## O3 Pb1 Zr1 (R-3)
ML-r²SCAN+U results
bulk modulus: 35.1 GPa

## C2 Fe14 Sr1 W1 (I-4m2)
ML-DFT-LDA results
bulk modulus: 188 GPa